Estimates, from a fitted model

# ML-estimated C12 [GPa]; ML-estimated Debye characteristic temperature [K]; ML-estimated formation enthalpy [eV per atom]
KLa0.6Gd0.4Te2 = 16.2 173 -1.6
Ce1.98La0.02O3 = 85 358 -3.8
CrSiCo2 = 188 490 -0.35
Yb6Cd2WS14 = 39.9 247 -1.7
LiY0.94Sc0.06F4 [I41/a, No. 88] = 58 429 -4.0
Tl3Ga3GeSe7 = 15.3 162 -0.57
Y2SeO2 = 78 415 -3.6
Pd5SiAl2 = 136 312 -0.8
Fe2.925Ca0.081Mg0.069Al1.881B0.019Si3O12 [Ia-3d, No. 230] = 110 713 -2.8
NaGaSe2 = 26.6 207 -1.0
GaFeNi2 = 160 324 -0.26
Rb2AgScBr6 = 15.9 150 -1.8
CdBrF = 35.9 198 -1.7
PrIr2Fe2C = 134 279 -0.38
Mg4Sc2CoSi4 = 48.5 503 -0.49
CoIn = 109 303 -0.03
LiNbS3 = 25.5 311 -1.2
Cr0.82Nb0.18O2.941 [P4/nmm, No. 129] = 17.7 289 -1.8
Rb0.95Cs0.05I = 3.76 107 -1.7
AsSe0.03F4.97 = 5.3 182 -2.1
TlSnF3 [R3c, No. 161] = 14.3 131 -2.1
LiNb0.94Sb0.06O3 = 58 527 -2.7
Tm9S14 = 43.6 274 -2.3
TiNbFe [Im-3m, No. 229] = 120 380 -0.18